Formula  Theory  Remark  n-type barrier height [eV]
Co2MnSn(100) on a CaAgP(10-10) substrate  ML-r2SCAN+rVV10 with HSE06 band edges  this method failed a lab check  0.01
P63/mmc Hf(10-11) on R-3 CaSnF6(11-20)  ML-r2SCAN+rVV10 with HSE06 band edges  this method failed a lab check  0.59
Zr5Te4(110) on a monoclinic HfO2(11-1) substrate  ML-r2SCAN+rVV10 with HSE06 band edges  this method failed a lab check  1.09
YGa2(11-20) on a SrCaGe(001) substrate  ML-r2SCAN+rVV10 with HSE06 band edges  this method failed a lab check  0.56